Formula & Space group & Case & Theory & Remark & Result \\
\hline
amorphous Co–Hf–B alloy (79 at.% Co, 2 at.% Hf and 19 at.% B) & - & - & ML-DFT (r2SCAN) & a learned potential made the glass & energy of formation 0.02 eV/atom \\
Mg$_3$In$_{24}$CuPd$_6$Au$_4$ & Pm-3m & - & ML-DFT (r2SCAN) & - & plasma energy 5.53 eV \\
Ca3Zn9Si2 & Immm & (130) surface & ML-DFT (r2SCAN) & - & surface energy γ 0.97 J/m² \\
MgFe$_2$S$_3$(001) surface & Pnma & - & ML-DFT (r2SCAN) & - & ionization potential 5.05 eV \\
Hf6Ti2Al3InN12 & P312 & - & ML-DFT (r2SCAN) & - & bulk resistivity at room temperature 39.4 μΩ-cm \\
TiAl(101)/Li$_2$SiO$_3$(100) (lithium metasilicate structure) stack & - & - & ML-r2SCAN+rVV10 with HSE06 band edges & - & n-type Schottky barrier height 2.36 eV \\
amorphous Sn23Ga18Sb36Se23 & - & - & ML-r2SCAN+rVV10 & a learned potential made the glass & elastic modulus (E) 38.2 GPa \\
BaZrO$_3$/Ba$_{0.5}$Pb$_{0.5}$HfO$_3$ interface, (001) orientation, at the in-plane lattice constant of Sr$_{0.5}$Pb$_{0.5}$HfO$_3$ & - & - & an ML model of a dielectric-dependent hybrid+SOC & this method failed a lab check & band offset VBM(BaZrO$_3$) − VBM(Ba$_{0.5}$Pb$_{0.5}$HfO$_3$) -0.82 eV \\
Pb(001)/YAlO$_3$(010) (orthorhombic perovskite structure) stack & - & - & ML-r2SCAN+rVV10 with HSE06 band edges & - & n-type Schottky barrier height 3.74 eV \\
P4/mmm FeNi(100) on Cmcm AgCuS(010) & - & - & ML-r2SCAN+rVV10 with HSE06 band edges & this method failed a lab check & n-type Schottky barrier height 0.48 eV \\
Rb$_2$Na$_2$GeO$_4$ & P-1 & - & ML-DFT (r2SCAN) & - & bulk elastic modulus 43.6 GPa \\
W(110)/W-terminated W$_2$B(001) (CuAl2 structure) stack & - & - & ML-r2SCAN+rVV10 & this method failed a lab check & ideal work of separation (W$_{sep}$) 6.37 J/m² \\
a-SiLaO$_x$ (Si:La = 61:39) & - & - & ML-DFT (r2SCAN) & a learned potential made the glass & predicted bandgap with tail states 4.57 eV \\
Cd2PaNpO8 & Cmmm & - & ML-DFT (r2SCAN) & - & ε(0) 18.7 \\
Tl(10-10)–ZrS$_2$ monolayer interface & - & - & ML-r2SCAN+rVV10 with HSE06 band edges & this method failed a lab check & n-type Schottky barrier height 0.28 eV \\
Rh(001)/Nb-terminated NbB$_2$(0001) (aluminium diboride structure) stack & - & - & ML-r2SCAN+rVV10 & this method failed a lab check & ideal work of separation (W$_{sep}$) 6.34 J/m² \\